AlCr5W6Se11S9 (Pnma), Al and Se on each other's sites, charge: 0 / ML-r2SCAN+rVV10 / close anti-site pair energy: 4.7 eV
hafnium chromium silicide (Hf2Cr3Si) (P63/mmc), Hf and Cr on each other's sites, charge: 0 / ML-r2SCAN meta-GGA / close anti-site pair energy: 1.5 eV